Q: What does ML-r²SCANh give for rubidium lanthanum rhenium nitride (Rb$_2$LaReN$_4$) in I-4?
A: The E$_f$ is -0.7 eV/atom.

Q: What does ML-r²SCAN+U give for bismuth scandium iron oxide (Bi$_3$ScFe$_4$O$_{12}$) in Pm?
A: The CBM effective mass is 8 m0.

Q: What does ML-r²SCAN+rVV10 with HSE06 band edges give for CuAu(101) on WO3(001) (monoclinic tungsten trioxide structure)?
A: The n-SBH is 0.3 eV.

Task: estimate the ML-r²SCAN+rVV10 result for amorphous 82.3TiO$_2$-13.5GeO$_2$-4.2La$_2$O$_3$ (mol%) (remark: a learned potential made the glass).
Answer: Young's modulus E 111 GPa

Task: estimate the ML-DFT-r2SCAN result for Na7Fe3B14Pt2Rh14 in Fddd.
Answer: predicted bandgap energy 0.0 eV

Task: estimate the ML-DFT-r2SCAN result for the Zn-Cu-Al compound Zn$_3$Cu$_4$Al$_7$ in C2/m.
Answer: elastic shear modulus 45 GPa

Task: estimate the ML-r²SCAN+rVV10 with HSE06 band edges result for V on Ag's site in KAgScCl5 in C2/c (remark: further charges may be stable).
Answer: (−/0) thermodynamic transition level above the valence band edge 3.8 eV

Task: estimate the ML-DFT-HSE06 result for an O vacancy defect (VO) in Ba$_2$PO$_3$N in Pnma (remark: further charges may be stable).
Answer: (0/+) thermodynamic transition level above the valence band edge 1.7 eV

Task: estimate the ML-DFT-r2SCAN result for non-crystalline Ta-La-Al-O-N (cation ratio Ta:La:Al = 78:11:11, N/(N+O) = 0.24) (remark: a learned potential made the glass).
Answer: static relative permittivity 21

Task: estimate the ML-DFT-r2SCAN result for Cr$_8$W$_4$Se$_{15}$O$_5$ in P312 (for T = 300 K).
Answer: lattice thermal conductivity κ$_l$ in the absence of isotopic disorder 10 W/m-K

Task: estimate the ML-DFT-r2SCAN result for the (101) surface of BaCa2GePHF4 in P4/nmm.
Answer: specific surface energy 0.5 J m-2

Q: What does ML-DFT-r2SCAN give for a MnSi contact on BP(110)?
A: The γ$_{int}$ is 2.6 J m-2.